These calculated values have been blurred a little, so none is exact

HfO2 (Pca21), zirconium substituting for hafnium next to a Zr_Hf substitution by approximate HSE06 -> 0/-1 charge-state transition energy above the VBM 5.18 eV